Surrogate-model predictions

ML-predicted r²SCAN+rVV10 run on Cr(110) on C(001) (diamond structure) (remark: this method failed its lab check) finished: interfacial cleavage energy = 3.88 J/m2
ML-predicted r²SCAN+rVV10 run on SrTe(100) [Fm-3m] on a KCl(110) [Fm-3m] substrate finished: work of separation (WoS) = 0.33 J/m2
ML-predicted r²SCAN+rVV10 run on P63/mmc Zn(0001) on F-43m GaAs(111)A (remark: this method failed a lab check: work of separation) finished: work of separation (WoS) = 0.95 J/m2
ML-predicted r²SCAN+rVV10 run on NiAl(110) [Pm-3m] on a MoO3(100) [Pnma] substrate (remark: this method failed a lab check: work of separation) finished: work of separation (WoS) = 1.15 J/m2
ML-predicted r²SCAN+rVV10 run on P63/mmc MnAs(10-10) on Im-3m Cr(111) finished: work of separation (WoS) = 2.92 J/m2
ML-predicted r²SCAN+rVV10 run on PdTe(10-10) [P6_3/mmc] on a Rh(111) [Fm-3m] substrate finished: work of separation (WoS) = 2.34 J/m2
ML-predicted r²SCAN+rVV10 run on GaAs(111)A [F-43m] on a BaCl2(001) [Pnma] substrate finished: work of separation (WoS) = 0.43 J/m2
ML-predicted r²SCAN+rVV10 run on Pm-3m PrCd(100) on P4mm BaTiO3(100) (remark: this method failed a lab check: work of separation) finished: work of separation (WoS) = 2.83 J/m2
ML-predicted r²SCAN+rVV10 run on I-42m Cu2CdSiTe4(001) on F-43m HfPdSn(100) finished: work of separation (WoS) = 1.7 J/m2
ML-predicted r²SCAN+rVV10 run on I4/mmm Pt2Si(100) on P-3m1 CaCd2Sb2(0001) (remark: this method failed a lab check: work of separation) finished: work of separation (WoS) = 1.51 J/m2
ML-predicted r²SCAN+rVV10 run on Fm-3m Rb2O(110) on Immm Li2PdO2(001) finished: work of separation (WoS) = 0.88 J/m2
ML-predicted r²SCAN+rVV10 run on R-3m PtCoO2(01-12) on Cmcm CaSO4(100) (remark: this method failed a lab check: work of separation) finished: work of separation (WoS) = 0.88 J/m2
ML-predicted r²SCAN+rVV10 run on PdCoO2(0001) [R-3m] on a Mo(110) [Im-3m] substrate finished: work of separation (WoS) = 5.82 J/m2
ML-predicted r²SCAN+rVV10 run on ReO3(110) (rhenium trioxide type)/Mo(110) interface (remark: this method has passed no lab check, and failed one on pairs that react) finished: interfacial cleavage energy = 2.47 J/m2
ML-predicted r²SCAN+rVV10 run on TaB2(10-11) [P6/mmm] on an YPO4(110) [I4_1/amd] substrate (remark: this method failed a lab check: work of separation) finished: work of separation (WoS) = 0.65 J/m2
ML-predicted r²SCAN+rVV10 run on Pt(110) [Fm-3m] on a MoS2(0001) [P6_3/mmc] substrate (remark: this method failed a lab check: work of separation) finished: work of separation (WoS) = 1.74 J/m2
ML-predicted r²SCAN+rVV10 run on AlSb(111)A [F-43m] on an InAs(111)A [F-43m] substrate finished: work of separation (WoS) = 1.54 J/m2
ML-predicted r²SCAN+rVV10 run on P42/mnm RuO2(101) on P42/mnm CrO2(101) finished: work of separation (WoS) = 3.87 J/m2
ML-predicted r²SCAN+rVV10 run on I41md TaAs(101) on Pnma YF3(010) (remark: this method failed a lab check: work of separation) finished: work of separation (WoS) = 0.66 J/m2
ML-predicted r²SCAN+rVV10 run on WC(10-10) [P-6m2] on a MoSe2(0001) [P6_3/mmc] substrate (remark: this method failed a lab check: work of separation) finished: work of separation (WoS) = 0.49 J/m2
ML-predicted r²SCAN+rVV10 run on P3121 BaZnO2(01-12) on I41/a SrZnF4(001) finished: work of separation (WoS) = 1 J/m2
ML-predicted r²SCAN+rVV10 run on Im-3m Li(110) on R-3c Al2O3(01-12) (remark: this method failed a lab check: work of separation) finished: work of separation (WoS) = 1.24 J/m2
ML-predicted r²SCAN+rVV10 run on Pbcn FeAl3Si2(001) on P4/mmm CuAu(101) finished: work of separation (WoS) = 2.86 J/m2
ML-predicted r²SCAN+rVV10 run on Fm-3m VN(100) on R32 Ni3Se2(01-12) finished: work of separation (WoS) = 0.64 J/m2